Estimates for ideal, clean interfaces

Formula, Functional, Remark, Interfacial work of separation [J/m²]
P4/mbm Hf3Si2(110) on Cmcm TaB(111), estimated r²SCAN+rVV10, -, 4.5
P21/c La2SiO5(100) on Fm-3m BaS(100), estimated r²SCAN+rVV10, -, 0.7
Mg-ended MgB2(0001)–Be(0001) interface, estimated r²SCAN+rVV10, "this method has passed no lab check, and failed one on pairs that react", 2.4
Pnma Fe3C(010) on Cmcm InPO4(010), estimated r²SCAN+rVV10, this method failed a lab check: work of separation, 1.9
PtSi(210)–Rh(111) interface, estimated r²SCAN+rVV10, "this method has passed no lab check, and failed one on pairs that react", 3.5
P63/mmc Hf(10-11) on P-3m1 Ag2F(01-11), estimated r²SCAN+rVV10, -, 3.8
Fm-3m LaMg3(100) on Im-3m W(110), estimated r²SCAN+rVV10, -, 2.6
GaPO4(01−12)–Bi(0001) interface, estimated r²SCAN+rVV10, this method failed a lab check: a work of adhesion's change between two substrates, 0.3
P63/mmc La(0001) on Pm-3m TbZn(111), estimated r²SCAN+rVV10, -, 2.1
Fm-3m Co2FeAl(111) on Fm-3m Al(111), estimated r²SCAN+rVV10, -, 4.2
R-3m Y2C(10-14) on Pm-3m FeRh(111), estimated r²SCAN+rVV10, -, 3.1
R-3m Sb2Te2Se(0001) on Pnma GeS(001), estimated r²SCAN+rVV10, -, 0.2
R-3m Al4C3(0001) on P-3m1 ZrSe2(0001), estimated r²SCAN+rVV10, -, 0.4
P4/mmm CoPt(100) on Pm-3m CoAl(100), estimated r²SCAN+rVV10, -, 4.6
Fm-3m YSe(100) on I4/mmm La2O2Te(102), estimated r²SCAN+rVV10, this method failed a lab check: work of separation, 0.9
BaO-ended BaZrO3(001)–Mo(110) interface, estimated r²SCAN+rVV10, this method failed a lab check: a work of adhesion's change between two substrates, 0.9
Fm-3m Pt(110) on I23 Bi12SiO20(110), estimated r²SCAN+rVV10, this method failed a lab check: work of separation, 1.5
P63/mmc Zr3Al3C5(0001) on Im-3m Na(110), estimated r²SCAN+rVV10, -, 1.4
Fm-3m Au(110) on P2/c ZnWO4(110), estimated r²SCAN+rVV10, this method failed a lab check: work of separation, 0.8
Fm-3m Al(100) on Fd-3m HfW2(110), estimated r²SCAN+rVV10, -, 4.4
R-3m KNdS2(0001) on F-43m GaSb(111)B, estimated r²SCAN+rVV10, -, 0.5
Fm-3m Pb(100) on Pm-3m BaZrO3(110), estimated r²SCAN+rVV10, this method failed a lab check: work of separation, 0.5
Pm-3m CuAu3(111) on I4/mmm Ba2ZrO4(001), estimated r²SCAN+rVV10, this method failed a lab check: work of separation, 0.8
BiOCl(001)–Li(110) interface, estimated r²SCAN+rVV10, this method failed a lab check: a work of adhesion's change between two substrates, 0.9